Surrogate-model predictions for real and hypothetical materials (not first-principles results):

- non-crystalline Hf0.55Ti0.23Mg0.19Al0.03O1.795: ML-r2SCAN+rVV10 (remark: a learned potential made the glass) per-atom formation energy -3.51 eV per atom
- non-crystalline Hf0.58Ti0.42O2: ML-r2SCAN+rVV10 (remark: a learned potential made the glass) per-atom formation energy -3.56 eV per atom
- non-crystalline Ta0.65Nb0.15Zr0.13Ti0.07O2.4: ML-r2SCAN+rVV10 (remark: a learned potential made the glass) per-atom formation energy -3.09 eV per atom
- non-crystalline Ge0.2As0.03Se0.77: ML-r2SCAN+rVV10 (remark: a learned potential made the glass) per-atom formation energy -0.10 eV per atom
- amorphous Ti58Si24Zn18 oxide: ML-r2SCAN+rVV10 (remark: a learned potential made the glass) per-atom formation energy -2.98 eV per atom
- non-crystalline Ga0.36Zn0.07Te0.57: ML-r2SCAN+rVV10 (remark: a learned potential made the glass) per-atom formation energy -0.29 eV per atom
- non-crystalline Nb0.81Hf0.19O2.405: ML-r2SCAN+rVV10 (remark: a learned potential made the glass) per-atom formation energy -3.00 eV per atom
- a-Ir0.76Hf0.07B0.17: ML-DFT (r2SCAN) (remark: a learned potential made the glass) per-atom formation energy -0.17 eV per atom